| Compound | Symmetry | Theory | Resistivity times mean free path [×10⁻¹⁶ Ω m²] |
|---|---|---|---|
| Mg6MnAg3Au2 | #194 | ML-r2SCAN | 17.2 |
| Mn3Ni4Zn | #166 | ML-r2SCAN | 10.8 |
| Y2RuRhGe2 | #26 | ML-r2SCAN | 28.0 |
| V5SbW2 | I4/mcm | ML-r2SCAN | 18.6 |